The following values are all machine-learning estimates of the named functional's results, rather than calculations or measurements. Some random noise has been added.

Property: relaxed separation work; system: a film of V(110) on LiTaO3(10-10) (lithium niobate structure) with Ti at a coverage of 3/4 ML at the interface (remark: not checked against measurements); ML-predicted r2SCAN value: about 2.33 J/m2.
Going by ML-predicted r2SCAN+rVV10, the work of separation (relaxed, with the impurity staying on whichever surface gives the lower energy) for CuAu(101) on B-ended aluminium diboride-type NbB2(0001) with 8.0e14 N atoms per square centimetre trapped beneath the film (remark: this method has passed no lab check, and failed one on pairs that react) should be 0.9 J/m².
For the interfacial work of separation for a film of V(110) on LiTaO3(10-10) (lithium niobate structure) with P impurities at 1.1e15 cm⁻² at the interface (remark: not checked against measurements), the ML-predicted r2SCAN value is 0.10 J/m².
Within ML-predicted r2SCAN+rVV10, the relaxed separation energy per unit area for RuAl(110) deposited over N at a coverage of 0.56 ML on Si3N4(10-10) (β-silicon nitride structure) (remark: this method failed its lab check) comes to 2.33 J/m².
